Machine-learning estimates for known or invented materials (not simulated directly)

[ML-r²SCAN+rVV10 with HSE06 band edges] orthorhombic Si2N2O(010)/cubic Ge(100) heterojunction: valence offset (film less substrate) = -2.64 eV
[ML-HSE06] ordered BaSr0.875Ca0.125Si (1 0 0) (Pnma), from the bulk band edges: ionization potential = 2.13 eV
[ML-HSE06] CuC2O4·3H2O (Pcca): estimated band gap = 4.30 eV
[ML-r²SCAN+rVV10 with HSE06 band edges] rhombohedral Al6Ge5(10-11)/orthorhombic MgTi2O5(001) heterojunction: valence offset (film less substrate) = 3.71 eV
[ML-r²SCAN with HSE06 band edges] BeZnSnAsP3 (P1), Sn(Be) defect, in the growth limit that most favours this defect (remark: further charges may be stable): formation energy with Fermi level in mid gap = 1.42 eV
[ML-r²SCAN] LaYO2(O2) (C2/m): estimated band gap = 3.94 eV
[ML-r²SCAN, without spin-orbit coupling, averaged at 300 K, over all directions] LiZnIn3P4 (P-42m): mean hole mass = 0.50 mₑ
[ML-r²SCAN] amorphous Al39In24Se37 (remark: a learned potential made the glass): static dielectric constant = 15.5
[ML-r²SCAN] Ca3La3Pd4 (R-3): formation energy = -0.64 eV/atom
[ML-r²SCAN+rVV10 with HSE06 band edges] film of orthorhombic CaAg(111) on cubic BaZrO3(100), fit 2 (remark: this method failed a lab check): electron barrier = 0.26 eV
[ML-r²SCAN] Gd3FeO6 (R-3): mean linear thermal expansion at 300 K = 7.8 ppm/K
[ML-HSE06 on a learned potential's paths] AlGaO3 (Pnma), Al diffusion via vacancies, ion charge: 3, path: the easiest: migration barrier = 2.20 eV
[ML-r²SCAN] Na3SmSb2 (Ia-3), temperature: 300: mean lattice thermal conductivity with one isotope of each element at 300 K by the Boltzmann equation in r2SCAN = 1.17 W/(m K)
[ML-r²SCAN] Mg3AsP (1 0 1) (P4_2/nmc): ionization potential = 4.25 eV
[ML-r²SCAN] Al–InGaAs2(001) interface: interface energy = 0.58 J/m²
[ML-r²SCAN] SrCo2Sn4Ge2F18 (I4cm), 300 K: isotopically pure lattice thermal conductivity = 0.67 W/(m K)